Q: What does ML-r2SCAN meta-GGA give for As1 O3 Sc1 (C2/c, no. 15) (300 K)?
A: The 50% thermal conductivity accumulation frequency is 56 cm^-1.